At the ML-r²SCAN level, YF3 [P6/mmm] shows an electron Frohlich coupling of 6. According to ML-r²SCAN+rVV10, Cmcm Hf3AlN(001) on Im-3m W(111), fit 4 has a contact potential of -0.3 eV. At the ML-r²SCAN level, TcLi3O5 [Cmcm] shows a mean longitudinal polar phonon of 65 meV. According to ML-r²SCAN + spin-orbit coupling, InAgOS [I2_12_12_1] has a valence spin splitting coefficient α of 0.156 eV Å.